ML estimates for real and hypothetical materials (not first-principles results):

When Zr3BiMn8O20 in Pm is calculated with ML-r²SCAN+U shifted to the HSE06 gap, the Abbe number is 13.2.
When LaSiSbO6 in P312 is calculated with ML-r²SCAN, the electronic polarisability is 12.5 Å³ per formula unit.